Output of a DFT surrogate for known or invented materials (not first-principles results)

When the K2Sr8Te9(22-43) surface [R-3m, No. 166] is calculated with ML-r2SCAN, the valence band maximum below the vacuum level is 4.57 eV.
When Re3NiW2B9 [P3m1, No. 156] is calculated with ML-r2SCAN, the E_form is -0.32 eV atom⁻¹.
We ran ML-r2SCAN on Sc3Al2Sn2 [Cmmm, No. 65] and found that its resistivity ρ at 300 K is 32.0 uOhm cm.
When HfSi2 on AlGaSb2(001) is calculated with ML-r2SCAN, the interface energy is 0.60 J/m^2.